Values estimated by a neural network for possibly hypothetical materials:

[ML-r2SCAN+rVV10] Ca3Ag3Ni8 (space group Immm, orthorhombic): shear modulus G = 46.3 GPa
[ML-r²SCAN] Ti3Ir contact on 6H-SiC(0001): energy per unit interface area = 0.75 J m-2
[ML-r²SCAN] LiReO4 (lithium perrhenate) (space group P4_2/nmc, tetragonal): estimated E_gap = 4.51 eV
[ML-r²SCAN] Ba2Al2O5 (space group P-1, triclinic): electronic dielectric constant = 3.06
[ML-r²SCAN] Ag3Zr2F14 (space group P-1, triclinic): CBM effective mass = 7.8 m_0
[ML-r²SCAN] Fe2Cu (space group Fd-3m, cubic): bulk modulus K = 155 GPa
[ML-r2SCAN with HSE06 band edges] IrSi contact on diamond(110) (remark: this method failed a lab check): Ec − EF at the interface = 4.54 eV
[ML-r2SCAN+rVV10 with HSE06 band edges] interface between CuZn(110) and quartz-structured GeO2(0001): Ec − EF at the interface = 0.50 eV